Surrogate-model predictions

formula  symmetry  case  theory  remark  transition level above valence band (0/-1) [eV]
GaTeCl  Pnnm  Te-on-Ga antisite defect  ML-HSE06  further charges may be stable  1.77
CdCuLiSiTe4  I-4  Te vacancy defect  ML-DD-RSH-CAM  further charges may be stable  1.66
SrGe6ON8  Imm2  N vacancy  ML-r2SCAN with HSE06 band edges  further charges may be stable  2.72
strontium tungsten nitride Sr3WN4  Pmn2_1  vanadium-on-W substitution  ML-HSE06  further charges may be stable  1.03
molybdenum sulfide selenide  P-3m1  Se vacancy defect  ML-r2SCAN+rVV10 with HSE06 band edges  further charges may be stable  0.80
Mg5SeO4  P2_1/m  F-on-O substitution  ML-HSE06  further charges may be stable  4.04
bismuth(III) arsenate  P3_121  Bi self-interstitial  ML-HSE06  further charges may be stable  3.60
Ga3Sr3SbSi2O14  P321  Li-on-Sr substitution  ML-DD-RSH-CAM  further charges may be stable  2.61